Surrogate-model predictions for possibly hypothetical materials:

- Rb2Sr2SnNb2O10 in P21: ML-DFT-r2SCAN bulk elastic modulus 83 GPa
- orthorhombic nickel molybdenum oxide (NiMo2O6) in Pbcn: ML-r2SCAN+U bulk elastic modulus 176 GPa
- tetragonal iridium phosphide (Ir3P) in I4/mcm: ML-DFT-PBEsol bulk elastic modulus 325 GPa
- tetragonal LaScMg6 intermetallic in I4/mmm: ML-DFT-r2SCAN bulk elastic modulus 40.8 GPa
- rhombohedral cobalt palladium selenide (Co2Pd62Se15) in R3m: ML-r2SCAN+rVV10 bulk elastic modulus 151 GPa
- monoclinic strontium zinc beryllium oxide (Sr3ZnBe12O32) in Cm: ML-r2SCAN+U bulk elastic modulus 101 GPa
- Hf16BeZn3N8 in P-3m1: ML-DFT-r2SCAN bulk elastic modulus 177 GPa
- K4Bi7Te in R-3m: ML-r2SCAN+rVV10 bulk elastic modulus 21.1 GPa
- Sr2Ca6Zn6P5Rh10 in I4/mmm: ML-DFT-r2SCAN bulk elastic modulus 83 GPa
- tetragonal thallium tetracyanoborate (TlBC4N4) in I4_1/a: ML-DFT-r2SCAN bulk elastic modulus 12.9 GPa
- Sr2AlAgB2S6 in I-42d: ML-r2SCAN+rVV10 bulk elastic modulus 54 GPa
- tetragonal calcium iridium gallium phosphide (CaIr2GaP) in P4/nmm: ML-DFT-r2SCAN bulk elastic modulus 162 GPa
- orthorhombic Sr3Tl3Te3IBr2 in Pmm2: ML-r2SCAN+rVV10 bulk elastic modulus 25.0 GPa
- tetragonal Tb2MoRh2 intermetallic in P4_2/mnm: ML-DFT-r2SCAN bulk elastic modulus 130 GPa
- orthorhombic calcium titanium tantalum carbide (Ca4Ti2Ta3C9) in Cmmm: ML-DFT-r2SCAN bulk elastic modulus 137 GPa
- orthorhombic Nb2TcOsAu2 intermetallic in Pmma: ML-DFT-r2SCAN bulk elastic modulus 221 GPa
- triclinic copper ruthenium oxide (Cu5RuO4) in P-1: ML-DFT-r2SCAN bulk elastic modulus 97 GPa
- Cu11Ni9As4 in Cmmm: ML-r2SCAN+rVV10 bulk elastic modulus 174 GPa
- monoclinic LaPdGa intermetallic in C2/m: ML-DFT-r2SCAN bulk elastic modulus 77 GPa
- Zn5Ga4Al2 in R-3m: ML-DFT-r2SCAN bulk elastic modulus 71 GPa
- orthorhombic plutonium indium tantalum oxide (PuIn2TaO8) in Cmmm: ML-DFT-r2SCAN bulk elastic modulus 183 GPa
- Sc6Y5As in C2/m: ML-DFT-r2SCAN bulk elastic modulus 50.5 GPa
- KCuHfSe3 in Pnma: ML-DFT-r2SCAN bulk elastic modulus 34.5 GPa
- cubic Ti2GaPO5 in Pa-3: ML-DFT-r2SCAN bulk elastic modulus 153 GPa
- monoclinic Ba2LaZn8Pd4Au in P2_1: ML-DFT-r2SCAN bulk elastic modulus 67 GPa
- monoclinic chromium nickel phosphide (CrNi3P4) in Pm: ML-DFT-r2SCAN bulk elastic modulus 153 GPa
- tetragonal La9YMg2 intermetallic in P4/mmm: ML-DFT-r2SCAN bulk elastic modulus 27.1 GPa
- triclinic thallium bismuth oxide (Tl9Bi5O5) in P-1: ML-r2SCAN+rVV10 bulk elastic modulus 25.7 GPa
- Fr2RbVF6 in P21: ML-r2SCAN+U bulk elastic modulus 30.5 GPa
- cubic barium aluminum tin phosphide (Ba2AlSnP) in Fm-3m: ML-r2SCAN+rVV10 bulk elastic modulus 34.7 GPa
- monoclinic yttrium molybdenum cobalt silicide (Y2MoCoSi2) in P2_1/m: ML-DFT-r2SCAN bulk elastic modulus 110 GPa
- hexagonal hafnium tantalum tin carbide (Hf8Ta4Sn5C8) in P-6m2: ML-DFT-r2SCAN bulk elastic modulus 170 GPa